1. Cd4Te2SeS (I-42m), at 300 K: ML-r2SCAN+rVV10 % of heat-carrying phonon scattering from 4ph processes 31
2. Rb3Ta2WO9 (P-3m1), at 300 K: ML-r2SCAN+U % of heat-carrying phonon scattering from 4ph processes 5.2
3. Sr₄V₂Bi₂SeO₁₁ (R3̄), T = 300 K: ML-r2SCAN meta-GGA % of heat-carrying phonon scattering from 4ph processes 20
4. MnSe (F4̄3m), T = 300 K: ML-r2SCAN+rVV10 % of heat-carrying phonon scattering from 4ph processes 36
5. SnP₂S₆ (R3), T = 300 K: ML-r2SCAN meta-GGA % of heat-carrying phonon scattering from 4ph processes 6
6. MnNiAsO₆ (C2/c), T = 300 K: ML-r2SCAN+U % of heat-carrying phonon scattering from 4ph processes 2.6
7. Rb₄Cu₃F₁₀ (C2), T = 300 K: ML-r2SCAN meta-GGA % of heat-carrying phonon scattering from 4ph processes 15
8. La2O2(CO3) (C2/c), at 300 K: ML-r2SCAN meta-GGA % of heat-carrying phonon scattering from 4ph processes 20
9. BaYAgTe₃ (Cmcm), T = 300 K: ML-r2SCAN meta-GGA % of heat-carrying phonon scattering from 4ph processes 11
10. NaSrLiCeS₄ (P1̄), T = 300 K: ML-r2SCAN+rVV10 % of heat-carrying phonon scattering from 4ph processes 12
11. CuAsO₄ (C2/c), T = 300 K: ML-r2SCAN meta-GGA % of heat-carrying phonon scattering from 4ph processes 16
12. NbP₂O₇ (I4̄), T = 300 K: ML-r2SCAN+U % of heat-carrying phonon scattering from 4ph processes 17
13. CoLu2S4 (Cm), at 300 K: ML-r2SCAN meta-GGA % of heat-carrying phonon scattering from 4ph processes 7
14. MnV₃O₈ (P1), T = 300 K: ML-r2SCAN+U % of heat-carrying phonon scattering from 4ph processes 12
15. LiTa₂CrAgWS₈ (I4̄), T = 300 K: ML-r2SCAN meta-GGA % of heat-carrying phonon scattering from 4ph processes 9
16. MgCdGe2As4 (I-4), at 300 K: ML-r2SCAN+rVV10 % of heat-carrying phonon scattering from 4ph processes 12